Estimated by a model fitted to DFT

{"compound": "P63/mmc Pt2Si3(0001) on P4/nmm BaHI(001)", "method": "estimated r²SCAN+rVV10", "remark": "this method failed a lab check: work of separation", "W_sep [J m⁻²]": 0.4}
{"compound": "Al(111) on ZrSi(111) (FeB structure)", "method": "estimated r²SCAN+rVV10", "remark": "this method has passed no lab check, and failed one on pairs that react", "W_sep [J m⁻²]": 2.2}
{"compound": "P4/nmm BaHfN₂ (001) on a Pnma strontium hafnate (010) substrate", "method": "estimated r²SCAN+rVV10", "W_sep [J m⁻²]": 2.8}
{"compound": "Cmcm tantalum monoboride (001) on a Cmce phosphorus (010) substrate", "method": "estimated r²SCAN+rVV10", "remark": "this method failed a lab check: work of separation", "W_sep [J m⁻²]": 2.7}
{"compound": "I4̄3d yttrium sesquicarbide (100) on a Pm3̄m niobium monoxide (100) substrate", "method": "estimated r²SCAN+rVV10", "W_sep [J m⁻²]": 2.6}
{"compound": "R3̄m yttrium oxyfluoride (0001) on a Cmcm dysprosium chloride (021) substrate", "method": "estimated r²SCAN+rVV10", "W_sep [J m⁻²]": 0.3}
{"compound": "Fm-3m ErAs(100) on Cmcm ScGe(001)", "method": "estimated r²SCAN+rVV10", "W_sep [J m⁻²]": 1.2}
{"compound": "Pm3̄m Sr₃SnO (110) on a Pm3̄m FeCo (110) substrate", "method": "estimated r²SCAN+rVV10", "W_sep [J m⁻²]": 1.5}
{"compound": "Ir(001) on NaTaO3(120) (orthorhombic perovskite structure)", "method": "estimated r²SCAN+rVV10", "remark": "this method failed a lab check: a work of adhesion's change between two substrates", "W_sep [J m⁻²]": 1.3}
{"compound": "P4̄m2 CdZnTe₂ (112) [zincblende (110)] on a F4̄3m zinc sulfide (110) substrate", "method": "estimated r²SCAN+rVV10", "W_sep [J m⁻²]": 0.3}
{"compound": "I4/mmm diplatinum silicide (100) on a Fm3̄m iridium (100) substrate", "method": "estimated r²SCAN+rVV10", "W_sep [J m⁻²]": 4.2}
{"compound": "P6₃/mcm pentatitanium trisilicide (0001) on an Im3̄m molybdenum (110) substrate", "method": "estimated r²SCAN+rVV10", "W_sep [J m⁻²]": 4.4}
{"compound": "R3̄m boron (101̄1) on a F4̄3m indium arsenide (110) substrate", "method": "estimated r²SCAN+rVV10", "W_sep [J m⁻²]": 1.8}
{"compound": "Pm3̄m trinickel silicide (110) on a P4/mmm CuAu (001) substrate", "method": "estimated r²SCAN+rVV10", "W_sep [J m⁻²]": 4.1}
{"compound": "Cmcm CaAg (010) on a R3̄c alumina (0001) substrate", "method": "estimated r²SCAN+rVV10", "remark": "this method failed a lab check: work of separation", "W_sep [J m⁻²]": 2.3}
{"compound": "I4/mmm diplatinum silicide (101) on a Fm3̄m aluminum (111) substrate", "method": "estimated r²SCAN+rVV10", "W_sep [J m⁻²]": 2.9}